ML estimates for materials that may not exist

Calculations on Pb4Sn2VSbO13 (space group P2_1) (temperature: 300) with ML-r2SCAN yield a directionally averaged lattice thermal conductivity κl at 300 K for a monoisotopic composition (Peierls–Boltzmann equation, r2SCAN) of 0.99 W m-1 K-1. With ML-r2SCAN, we obtain for Zn4BeTe5 (space group I-4) (temperature: 300) a directionally averaged lattice thermal conductivity κl at 300 K for a monoisotopic composition (Peierls–Boltzmann equation, r2SCAN) of 15.1 W m-1 K-1.